an ML model of the study of adsorption in HSE06+D4 (starting from r2SCAN's structures) predicts that the (411) AgGaSn7 surface (P-43m) has an adsorption energy E_ads of CO calculated using HSE06 with the D4 dispersion correction of -0.46 eV. ML-r2SCAN+rVV10 on a learned potential's paths predicts that Y migration by the vacancy mechanism in YAlSe3 (Cmcm) (charge: 3, path: the easiest) has a migration barrier E_m of 1.29 eV. ML-r2SCAN with HSE06 band edges predicts that a v_N center in LaAlN2 (P21/c) (remark: further charges may be stable) has an acceptor ionization energy (0/-) of 3.07 eV. ML-PBEsol gives Sc2ZnN (P63/mmc) a modulus of elasticity in shear of 48.7 GPa. ML-r2SCAN+rVV10 gives a CuAu(101) coating on VN(001) (rock salt type) (remark: this method failed a lab check) a work of separation W_sep of 1.63 J/m². ML-r2SCAN predicts that a neutral Va_N center in CuGa2VN4 (P-3m1) (N-rich) has a formation energy of 0.61 eV. an ML model of the study of adsorption in HSE06+D4 (starting from r2SCAN's structures) gives the (0001) Li3Ir2Al3 surface (R3m) a HSE06+D4 adsorption energy of hydrogen of -0.75 eV. ML-r2SCAN+rVV10 gives a-Ge0.09Sb0.55Te0.14Se0.22 (remark: a learned potential made the glass) a density (d) of 5.73 g/cm3. ML-r2SCAN+rVV10 predicts that C14H12F2MgO6 (P21/c) has an electron effective mass m* of 7.8 mₑ. ML-r2SCAN with HSE06's shift predicts that a-In0.05Ge0.07Te0.67Se0.21 (remark: a learned potential made the glass; this method failed a lab check) has a predicted optical gap E_opt from Tauc extrapolation of 0.66 eV. ML-r2SCAN gives Ca2MnOsO6 (P21/c) a modulus of elasticity in shear of 71 GPa. ML-r2SCAN gives the IrPt–a-HfO2 interface (remark: a learned potential made the glass; this method failed a lab check) an effective metal work function of 5.03 eV.